Neural-network predictions (not simulated directly)

Calculations on monolayer SnO on V(110) with ML-r²SCAN+rVV10 with HSE06 band edges (remark: this method failed a lab check) yield an electron barrier of 1.7 eV.

Calculations on CsRbNaTi2AgO6 [C2/c, monoclinic] with ML-hybrid DFT (HSE06) (remark: without LO-TO splitting) yield a highest zone-center phonon of 840 cm-1.

With ML-DFT (r2SCAN), we obtain for the Ge_Si–Si_Ge double antisite in GeSi2 [R-3m, rhombohedral] (charge: 0) an energy to exchange two nearby atoms of 0.0 eV.

Calculations on Ru2ZnGa intermetallic [Amm2, orthorhombic] with ML-DFT (r2SCAN) yield a formation energy of -0.1 eV/atom.

With ML-hybrid DFT (HSE06), we obtain for V on Co's site in CoPO4 [C2221] (remark: further charges may be stable) a transition level above valence band (0/-1) of 3.2 eV.

Calculations on SiZrOxNy glass (Si:Zr = 76:24, O:N = 63:37) with ML-r²SCAN+rVV10 (remark: a learned potential made the glass) yield a formation energy of -2.3 eV/atom.

With ML-r²SCAN with HSE06's shift, we obtain for amorphous Mo93Nb7 oxynitride with 65% N (remark: a learned potential made the glass; this method failed a lab check) an estimated Tauc gap of 2.7 eV.

With ML-r²SCAN+rVV10, we obtain for La (001) on thortveitite-structured Y2Si2O7 (110) (remark: this method failed a lab check) a work of separation of 1.2 J/m².